These calculated values have been blurred a little, so none is exact

| crystal | space group | case | theory | remark | result |
|---|---|---|---|---|---|
| β-Ga2O3 | - | 1NN complex of an extra Li atom between lattice sites with substitutional Li on the Ga site | approximate HSE06 | - | stabilization energy of the pair in Li_Ga(-1) + Li_i(+1) → Li_Ga–Li_i(0) 1.15 eV |
| c-Si | - | substitutional Se on the Si site directly beside the Ni interstitial | approximate HSE06 | - | binding energy of the pair in charge state +2 -0.24 eV |
| monoclinic HfO2 | P21/c | nearest-neighbour configuration of interstitial H and Mg on the Hf sublattice | approximate HSE06 | - | binding energy (positive if they attract) (Mg_Hf(-2) + H_i(+1) → Mg_Hf–H_i(-1)) 0.91 eV |
| wurtzite GaN | - | V_Ga defect directly beside the Mg-on-Ga substitution | approximate HSE06 | Mg_Ga–v_Ga can rearrange into a lower defect | fixed-charge binding energy for Mg_Ga(-1) + v_Ga(-2) → Mg_Ga–v_Ga(-3) -0.22 eV |